# Properties predicted by machine learning

Calculations on In2VF4 [I4/mmm, #139] (at 300 K) with ML-r2SCAN+U yield a phonon frequency below which 50% of the heat is carried of 58.8 cm-1.
Calculations on Ag2MnSnS4 [Pmn21] (at 300 K) with ML-r2SCAN yield a phonon frequency below which 50% of the heat is carried of 25.2 cm-1.
Calculations on TiIrBi [F-43m] (at 300 K) with ML-r2SCAN yield a phonon frequency below which 50% of the heat is carried of 51.2 cm-1.
With ML-r2SCAN+rVV10, we obtain for TlRh7Cl3F21 [Pmn21, #31] (at 300 K) a phonon frequency below which 50% of the heat is carried of 42.9 cm-1.
With ML-r2SCAN, we obtain for Ca3MgTa2N6 [P212121, #19] (at 300 K) a phonon frequency below which 50% of the heat is carried of 53.4 cm-1.
Calculations on BiScCl6 [P-31c] (at 300 K) with ML-r2SCAN yield a phonon frequency below which 50% of the heat is carried of 24.5 cm-1.
Calculations on LaYTe3 [Pnma] (at 300 K) with ML-r2SCAN+rVV10 yield a phonon frequency below which 50% of the heat is carried of 40.3 cm-1.
With ML-r2SCAN, we obtain for Sr10As9P7Os7Se7 [P21/c, #14] (at 300 K) a phonon frequency below which 50% of the heat is carried of 38.0 cm-1.